None of the values below was calculated or measured; each is a machine-learned estimate of what the named method would yield. Some random noise has been added.

For MoN-ended MoN(11-20) (δ-MoN structure) coated with Bi(0001), with N at a dose of 1.2e15 cm^-2 at the boundary (remark: not checked against measurements), the interfacial work of separation at the ML-predicted r2SCAN level of theory is 0.0 J/m².
According to ML-predicted r2SCAN+rVV10, the relaxed work of separation (cost per unit area of detaching the film, with the impurity on the more favourable face) for the interface between Ag(111) and TiSi2(111) (C49 structure) containing S impurities at 8.7e14 cm⁻² (remark: this method has passed no lab check, and failed one on pairs that react) equals 0.85 J/m².
ML-predicted r2SCAN relaxed separation work (lower of the values for leaving the impurity on the film or on the substrate) for the Sn(100)/scheelite-type HfGeO4(001) interface with 11.7 atoms of B per square nanometre (remark: not checked against measurements): 0.3 J/m2.
For reference, the ML-predicted r2SCAN+rVV10 work of separation for Mo(110) in contact with V-ended cubic perovskite-type SrVO3(001) across an interface containing 4.6 atoms/nm² of B (remark: this method has passed no lab check, and failed one on pairs that react) is 2.8 J/m2.
The work of adhesion (energy per area to part the interface into relaxed surfaces, leaving the impurity where the energy is lower) obtained with ML-predicted r2SCAN+rVV10 for Ru(0001) in contact with fluorite-type CdF2(111) across an interface containing 12.6 atoms of F per square nanometre (remark: this method failed a lab check: a work of adhesion's change between two substrates) is 0.46 J/m².
The ML-predicted r2SCAN work of separation for an overlayer of Cr(110) on Y2SiO5(001) (X2 oxyorthosilicate structure) with Zr at 3.5 atoms per nm² at the buried interface (remark: not checked against measurements) is 1.9 J/m2.
Question: For an overlayer of Cr(110) on WB(112) (α-MoB structure) with C impurities at 1.3e15 cm⁻² at the buried interface (remark: not checked against measurements), what is the work of separation (relaxed, with the impurity staying on whichever surface gives the lower energy) in ML-predicted r2SCAN? Answer: 1.9 J/m².
The value we adopt for the ML-predicted r2SCAN+rVV10 relaxed separation work (lower of the values for leaving the impurity on the film or on the substrate) of the Sb(0001)/C-ended W2C(110) (ζ-Fe2N structure) interface after the addition of C at 14.2 atoms per nm² (remark: this method has passed no lab check, and failed one on pairs that react) is 0.6 J/m2.
The relaxed adhesion energy (work per area to split the interface, minimized over which surface keeps the impurity) for a film of Mg(0001) on FeB-type TiB(210) with H at a coverage of 0.56 ML at the interface (remark: not checked against measurements), according to ML-predicted r2SCAN, is 1.3 J/m2.
Modelling NiAl(110) bonded to MgF2(110) (rutile structure) with O at 1/4 monolayer coverage in between (remark: not checked against measurements) with ML-predicted r2SCAN, one finds that the film-substrate work of separation (including relaxation, with the impurity remaining on the surface where it is more stable) is 0.5 J/m².
Using ML-predicted r2SCAN+rVV10, we find that the relaxed adhesion energy (work per area to split the interface, minimized over which surface keeps the impurity) for the TiN(001)-on-Si-ended V3Si(111) (A15 structure) interface carrying O at an areal density of 7.1 nm^-2 (remark: this method has passed no lab check, and failed one on pairs that react) is about 1.5 J/m2.
Next is Cu(001) on baddeleyite-type ZrO2(-111) with 1.1e15 atoms/cm² of B where the two meet (remark: this method failed a lab check: a work of adhesion's change between two substrates), where ML-predicted r2SCAN+rVV10 puts the relaxed separation work at 1.6 J/m2.
